a film of Cu3Ge(001) (Pmmn) on Ag(111) (Fm-3m), coincidence cell 2 was studied in ML-r2SCAN+rVV10, where its contact potential difference equals 0.19 eV.
Within ML-DFT-r2SCAN, Au4TiZr2 (P-1) is found to have a 400–700 nm absorption cross section per volume of a sphere in water in the small-particle limit of 14.4 μm²/μm³.
Within ML-DFT-r2SCAN, Cu4Ga2MnPt (P4/mmm) is found to have an ε2 at 2 eV excluding the intraband (Drude) term of 14.4.
KRb2NaTh2Br12 (C2/m) was studied in ML-r2SCAN+rVV10, where its estimated SOC-corrected minimum direct gap equals 4.22 eV.
Within ML-DFT-r2SCAN, RuScTa (I4/mmm) is found to have an ε2 at 2 eV excluding the intraband (Drude) term of 24.4.
Ca2S6TaY (Fm-3m) was studied in ML-r2SCAN + SOC, where its r2SCAN band gap with spin-orbit coupling equals 0.85 eV.
La2Pt4SiSn (Amm2) was studied in ML-DFT-r2SCAN, where its 450 nm reflectance equals 42.3 %.
Within ML-DFT-r2SCAN, Au7Ba32Rh8Zr (C2/c) is found to have an ε2 at 1.5 eV excluding the intraband (Drude) term of 15.1.